Estimates for ideal, clean interfaces

Fe(110) on TiO2(001) (anatase structure)
functional: ML-predicted r2SCAN+rVV10
remark: this method failed a lab check: a work of adhesion's change between two substrates
ideal work of separation: 1.93 J/m^2

hexagonal Pt$_{2}$Ge(10$\bar{1}$0) grown on tetragonal W$_{5}$Si$_{3}$(100)
functional: ML-predicted r2SCAN+rVV10
ideal work of separation: 3.4 J/m^2

C54-structured TiSi$_{2}$(010) covered by V(110)
functional: ML-predicted r2SCAN+rVV10
remark: this method has passed no lab check, and failed one on pairs that react
ideal work of separation: 4.45 J/m^2

Pm-3m TbZn(100) on Pbcn CaNb2O6(010)
functional: ML-predicted r2SCAN+rVV10
remark: this method failed a lab check: work of separation
ideal work of separation: 2.37 J/m^2

GaSe(0001) [P6$_{3}$/mmc] grown on tetragonal SrCu$_{2}$O$_{2}$(100)
functional: ML-predicted r2SCAN+rVV10
ideal work of separation: 0.51 J/m^2

fcc Al(110) grown on trigonal Nd$_{2}$O$_{2}$S(0001)
functional: ML-predicted r2SCAN+rVV10
remark: this method failed a lab check: work of separation
ideal work of separation: 1.07 J/m^2

pyrochlore Bi$_{2}$Ir$_{2}$O$_{7}$(100) grown on spinel MgSc$_{2}$S$_{4}$(100)
functional: ML-predicted r2SCAN+rVV10
remark: this method failed a lab check: work of separation
ideal work of separation: 2.02 J/m^2

tetragonal YSi$_{2}$(001) grown on perovskite NdScO$_{3}$(101)
functional: ML-predicted r2SCAN+rVV10
remark: this method failed a lab check: work of separation
ideal work of separation: 1.45 J/m^2

Cu(111) on YSi(111) (CrB structure)
functional: ML-predicted r2SCAN+rVV10
remark: this method has passed no lab check, and failed one on pairs that react
ideal work of separation: 2.42 J/m^2

Fm-3m Cu(100) on I4/mcm Co2B(101)
functional: ML-predicted r2SCAN+rVV10
ideal work of separation: 3.73 J/m^2

orthorhombic CuSbS$_{2}$(001) grown on orthorhombic SrN$_{6}$(001)
functional: ML-predicted r2SCAN+rVV10
ideal work of separation: 0.32 J/m^2

orthorhombic LaRh(010) grown on trirutile MgSb$_{2}$O$_{6}$(001)
functional: ML-predicted r2SCAN+rVV10
remark: this method failed a lab check: work of separation
ideal work of separation: 3.76 J/m^2

P4/nmm LaOF(100) on Pa-3 RuSe2(100)
functional: ML-predicted r2SCAN+rVV10
ideal work of separation: 0.64 J/m^2

tetragonal Hf$_{3}$Te$_{2}$(001) grown on fcc Al(110)
functional: ML-predicted r2SCAN+rVV10
ideal work of separation: 0.45 J/m^2

hexagonal La$_{10}$Si$_{8}$O$_{3}$(10$\bar{1}$0) grown on hexagonal Ta$_{2}$GaC(0001)
functional: ML-predicted r2SCAN+rVV10
ideal work of separation: 3.13 J/m^2

cubic Ti$_{2}$C(100) grown on cubic CoSi(100)
functional: ML-predicted r2SCAN+rVV10
ideal work of separation: 3.94 J/m^2

P63/mmc Ru2B3(10-11) on Pnma PtSi(011)
functional: ML-predicted r2SCAN+rVV10
ideal work of separation: 3.06 J/m^2

Co(0001) on Sr-ended SrVO3(001) (cubic perovskite structure)
functional: ML-predicted r2SCAN+rVV10
remark: this method has passed no lab check, and failed one on pairs that react
ideal work of separation: 1.26 J/m^2

rhombohedral RbNdS$_{2}$(10$\bar{1}$1) grown on tetragonal BaO$_{2}$(001)
functional: ML-predicted r2SCAN+rVV10
ideal work of separation: 0.34 J/m^2

cubic InP(100) grown on chalcopyrite MgGeAs$_{2}$(001)
functional: ML-predicted r2SCAN+rVV10
ideal work of separation: 2.06 J/m^2

P-6m2 MoC(10-11) on Immm Na2PtO2(011)
functional: ML-predicted r2SCAN+rVV10
remark: this method failed a lab check: work of separation
ideal work of separation: 0.8 J/m^2

Cu3Au(111) on Ti-ended Ti2AlC(0001) (211 MAX structure)
functional: ML-predicted r2SCAN+rVV10
remark: this method has passed no lab check, and failed one on pairs that react
ideal work of separation: 4.12 J/m^2

Pnna GeAsSe(001) on R-3m MgCN2(01-12)
functional: ML-predicted r2SCAN+rVV10
ideal work of separation: 0.27 J/m^2

cubic ThN(111) grown on tetragonal Sn(110)
functional: ML-predicted r2SCAN+rVV10
ideal work of separation: 2.5 J/m^2

LiYF$_{4}$(112) covered by Y(0001)
functional: ML-predicted r2SCAN+rVV10
remark: this method failed a lab check: a work of adhesion's change between two substrates
ideal work of separation: 0.88 J/m^2

B2 HoMg(100) grown on orthorhombic PtGe(001)
functional: ML-predicted r2SCAN+rVV10
ideal work of separation: 3.38 J/m^2

P42/mnm MoO2(100) on Fm-3m ZrB12(110)
functional: ML-predicted r2SCAN+rVV10
ideal work of separation: 2.53 J/m^2

P21/m Ta2Se3(10-1) on P-62m SrP(10-10)
functional: ML-predicted r2SCAN+rVV10
remark: this method failed a lab check: work of separation
ideal work of separation: 0.89 J/m^2

cubic GaAs(110) grown on orthorhombic PdS$_{2}$(001)
functional: ML-predicted r2SCAN+rVV10
ideal work of separation: 0.28 J/m^2

zinc-blende BeTe(110) grown on cubic RbGeI$_{3}$(110)
functional: ML-predicted r2SCAN+rVV10
ideal work of separation: 0.23 J/m^2

P63/mmc Zr3Al3C5(0001) on P4/mmm MnPt(110)
functional: ML-predicted r2SCAN+rVV10
ideal work of separation: 2.96 J/m^2

orthorhombic Ir$_{2}$Si(100) grown on AlB2-type YSi$_{2}$(10$\bar{1}$0)
functional: ML-predicted r2SCAN+rVV10
ideal work of separation: 4.95 J/m^2